## melt-quenched amorphous GeO1.53N0.313
ML-DFT-r2SCAN results
remark: a learned potential made the glass
formation energy: -1.80 eV/atom

## amorphous Al48La34Si12Ti6 oxide
ML-DFT-r2SCAN results
remark: a learned potential made the glass
formation energy: -3.35 eV/atom

## amorphous Al53Si41Y6 oxide
ML-DFT-r2SCAN results
remark: a learned potential made the glass
formation energy: -3.07 eV/atom

## melt-quenched amorphous Si0.57Mg0.39Ti0.04O1.424N0.124
ML-DFT-r2SCAN results
remark: a learned potential made the glass
formation energy: -2.76 eV/atom